Predictions of a model fitted to DFT for real and hypothetical materials (not first-principles results):

Task: estimate the ML-r2SCAN result for glassy Pt65Y35 (remark: a learned potential made the glass).
Answer: formation energy -1.10 eV/atom